Surrogate-model predictions

Compound	Symmetry	System	Functional	Result
GaP	-	0 state of Ge(i), zinc-blende	surrogate HSE06	migration enthalpy 0.73 eV
AlAs	F-43m	migration of interstitial palladium, zinc-blende, charge 0	estimated r2SCAN	hopping barrier for long-range diffusion 0.44 eV
HfO2	Pca21	Ru in interstitial configuration [+2], polar orthorhombic	ML-predicted r2SCAN	migration barrier 3.14 eV
In2O3	Ia-3	Se substituting O and migrating via a O vacancy carrying total charge 0, bixbyite	surrogate r2SCAN	migration barrier 2.92 eV
NiSi2	-	Sr_Ni–V_Ni complex, fluorite-type	ML-r2SCAN	diffusion barrier 3.24 eV
MgO	-	N(i), q = +3, rock-salt	ML-r2SCAN	energy barrier for diffusion (excluding formation) 1.27 eV
ZrSiO4	I41/amd	interstitial Sn atoms carrying total charge +2, zircon-type	surrogate r2SCAN	kinetic barrier to long-range diffusion 0.59 eV
Ge	-	Ni on interstitial sites in charge state +2, diamond-cubic	ML-r2SCAN	diffusion barrier 0.44 eV
TiO2	P42/mnm	As in interstitial configuration, q = -1, rutile	estimated r2SCAN	diffusion barrier 1.04 eV
fluorite-type CoSi2	-	H on Co moving with a neighbouring V_Co	ML-predicted r2SCAN	migration energy 2.15 eV
ZrO2	P21/c	interstitial Ni diffusion, monoclinic, charge +3	surrogate HSE06	kinetic barrier to long-range diffusion 3.27 eV
LiTaO3	R3c	migration of interstitial tin, rhombohedral, charge +2	ML-r2SCAN	hopping barrier for long-range diffusion 1.73 eV
ZnTe	F-43m	interstitial Ta diffusion, zinc-blende, charge +1	surrogate r2SCAN	migration enthalpy 1.36 eV
ZnS	-	Sb interstitial with charge 0, zinc-blende	surrogate r2SCAN	migration enthalpy 0.63 eV
litharge-type SnO	-	+2 state of Pd_i	ML-estimated HSE06	rate-limiting migration barrier 0.97 eV
4H-SiC	-	Zn_Si + V_Si complex, q = +2	ML-predicted r2SCAN	migration barrier 4.37 eV
SiO2	P3221	migration of interstitial Zr, α-quartz, charge +1	ML-HSE06	energy barrier for diffusion (excluding formation) 0.57 eV
GaN	P63mc	-1 state of I_int, wurtzite	ML-r2SCAN	energy barrier for diffusion (excluding formation) 1.35 eV
GeO2	-	H in interstitial configuration in the -1 charge state, α-quartz	surrogate r2SCAN	hopping barrier for long-range diffusion 0.7 eV
cuprite Cu2O	-	interstitial In atom, q = +3	ML-predicted HSE06	migration enthalpy 0.58 eV
Al2O3	C2/m	arsenic migration by the vacancy mechanism, θ-phase, on O's site, paired with a vacancy of O, charge +1	ML-r2SCAN	kinetic barrier to long-range diffusion 2.68 eV
C	Fd-3m	interstitial Al in charge state -1, diamond-cubic	ML-estimated r2SCAN	rate-limiting migration barrier 3.22 eV
AlN	-	interstitially diffusing Cd [+2], wurtzite	ML-estimated r2SCAN	hopping barrier for long-range diffusion 0.93 eV
wurtzite BeO	-	Cl_O-V_O pair [+1]	surrogate HSE06	rate-limiting migration barrier 5.12 eV